Compound  Theory  Remark  Electron barrier [eV]
Fm-3m Pd(110) on 4H SiC(0001)A  ML-r2SCAN+rVV10 with HSE06 band edges  this method failed a lab check  1.8
W5Si3(100)/BaNiO3(10-10) contact  ML-r2SCAN+rVV10 with HSE06 band edges  this method failed a lab check  0.5
TbHg(110)/CuBr(110) contact  ML-r2SCAN+rVV10 with HSE06 band edges  this method failed a lab check; 4f levels left out  0.7
α-W(110)/AlInN2(010) [wurtzite (10-10)] contact  ML-r2SCAN+rVV10 with HSE06 band edges  this method failed a lab check  0.4
Nb(100)/Y2Si2O7(110) contact  ML-r2SCAN+rVV10 with HSE06 band edges  this method failed a lab check  1.5
R3m NiS(02-21) on P-3m1 Sm2O2S(01-11)  ML-r2SCAN+rVV10 with HSE06 band edges  this method failed a lab check; 4f levels left out  2.3
LaCuO3(10-14)/BiFeO3(11-20) contact  ML-r2SCAN+rVV10 with HSE06 band edges  this method failed a lab check  2.1
PtSn2(110)/AlN(10-10) contact  ML-r2SCAN+rVV10 with HSE06 band edges  this method failed a lab check  3.0
Al(110)/Ga2Se3(010) contact  ML-r2SCAN+rVV10 with HSE06 band edges  this method failed a lab check  0.8
Cmcm Zr3AlN(001) on P-3m1 HfS2(0001)  ML-r2SCAN+rVV10 with HSE06 band edges  this method failed a lab check  0.2
Fd-3m LaRh2(110) on Pm-3m BaSnO3(100), fit 3  ML-r2SCAN+rVV10 with HSE06 band edges  this method failed a lab check  -0.6
Ru(10-11)/ScAl3N4(010) [wurtzite (11-20)] contact  ML-r2SCAN+rVV10 with HSE06 band edges  this method failed a lab check  2.5